Machine-learning estimates, not calculations

Formula & Functional & Remark & Ideal work of separation [J/m²] \\
\hline
NbSe₂ (0001)/CsF (100) & surrogate r²SCAN+rVV10 & this method failed a lab check: work of separation & 0.3 \\